Estimates for ideal, clean interfaces

compound  method  remark  result
GaN(100) [F-43m] deposited on PbBrF(001) [P4/nmm]  ML-predicted r²SCAN+rVV10  -  interface separation energy 0.31 J/m²
film of Pt(111) on RhSi(001)  ML-predicted r²SCAN+rVV10  this method has passed no lab check, and failed one on pairs that react  work of interfacial separation per unit area 3.5 J/m²
LaPb3(110) [Pm-3m] deposited on HfRu(110) [Pm-3m]  ML-predicted r²SCAN+rVV10  -  interface separation energy 2.19 J/m²
P21/m PbTi3O7(100) on Fm-3m Ar(100)  ML-predicted r²SCAN+rVV10  -  interface separation energy 0.23 J/m²
film of Nb(110) on LiNbO3(11−20)  ML-predicted r²SCAN+rVV10  this method failed a lab check: a work of adhesion's change between two substrates  work of interfacial separation per unit area 2.47 J/m²
NbTe4(110) [P4/mcc] deposited on Tl(0001) [P63/mmc]  ML-predicted r²SCAN+rVV10  -  interface separation energy 0.51 J/m²
Nb2AlC(0001) [P63/mmc] deposited on Sn(100) [I41/amd]  ML-predicted r²SCAN+rVV10  -  interface separation energy 3.35 J/m²
W(100) [Im-3m] deposited on PbS(100) [Fm-3m]  ML-predicted r²SCAN+rVV10  this method failed a lab check: work of separation  interface separation energy 2.7 J/m²
Pnnm PtGe2(110) on Fm-3m Ba2MgWO6(110)  ML-predicted r²SCAN+rVV10  this method failed a lab check: work of separation  interface separation energy 1.47 J/m²
Co2FeAl(100) [Fm-3m] deposited on BaAgP(10-10) [P63/mmc]  ML-predicted r²SCAN+rVV10  this method failed a lab check: work of separation  interface separation energy 2.26 J/m²
Tc(0001) [P63/mmc] deposited on GeTe(111) [Fm-3m]  ML-predicted r²SCAN+rVV10  this method failed a lab check: work of separation  interface separation energy 2.37 J/m²
Fm-3m Pt(111) on Pm-3m ScPt(111)  ML-predicted r²SCAN+rVV10  -  interface separation energy 4.02 J/m²